Machine-learning estimates, not calculations

1. HfO2 (Pca21), Zr on Hf's site next to interstitial H: ML-HSE06 hybrid DFT binding energy (positive if they attract) (Zr_Hf(0) + H_i(-1) → Zr_Hf–H_i(-1)) 0.11 eV
2. 4H-silicon carbide (P63mc, No. 186), sulfur–beryllium complex (S_C–Be_C): ML-estimated HSE06 hybrid DFT (remark: shallow levels aren't counted) transition level above valence band (+2/+1) 0.2 eV